Machine-learning estimates, not calculations

Formula  Method  Remark  Work of separation [J/m²]
P6/mmm YbSi2(11-20) on Fm-3m Co(110)  surrogate r2SCAN+rVV10  -  3.01
GdTaO4(001) (P2/c) with a Ge(110) (Fd-3m) overlayer  surrogate r2SCAN+rVV10  -  0.67
SrBiO3(011) (P2_1/c) with an Os(0001) (P6_3/mmc) overlayer  surrogate r2SCAN+rVV10  this method failed a lab check: work of separation  1.78
CrSi2(10-10) (P6_222) with a Tm(10-11) (P6_3/mmc) overlayer  surrogate r2SCAN+rVV10  this method failed a lab check: work of separation  3.69
HfH2(112) (I4/mmm) with a NbC(100) (Fm-3m) overlayer  surrogate r2SCAN+rVV10  -  2.93
Ca3V2O8(201) (C2/m) with a TaO2(110) (P4_2/mnm) overlayer  surrogate r2SCAN+rVV10  this method failed a lab check: work of separation  1.25
InSb(110) (F-43m) with a TiSe(10-10) (P6_3/mmc) overlayer  surrogate r2SCAN+rVV10  this method failed a lab check: work of separation  0.92
Ba(110)/CaZrO3(001) interface  surrogate r2SCAN+rVV10  this method failed a lab check: a work of adhesion's change between two substrates  0.75
P42/mnm MoO2(101) on Pm-3m FeCo(110)  surrogate r2SCAN+rVV10  -  2.31
Pm-3m TbMg(100) on P-3m1 BaMg2As2(0001)  surrogate r2SCAN+rVV10  this method failed a lab check: work of separation  1.58
Fd-3m YPt2(110) on P4/mbm Hf3Si2(100)  surrogate r2SCAN+rVV10  -  3.85
AgMg(110)/rutile-type GeO2(100) interface  surrogate r2SCAN+rVV10  this method failed a lab check: a work of adhesion's change between two substrates  1.4
P63/mmc Ti(10-11) on P4/mmm NbIr(100)  surrogate r2SCAN+rVV10  -  5.87
Zn(0001) (P6_3/mmc) with a Pt2Si(112) (I4/mmm) overlayer  surrogate r2SCAN+rVV10  -  2.15
YbHg(100) (Pm-3m) with a TaB2(0001) (P6/mmm) overlayer  surrogate r2SCAN+rVV10  -  3.4
Ag(100) (Fm-3m) with a CoAl(110) (Pm-3m) overlayer  surrogate r2SCAN+rVV10  -  2.47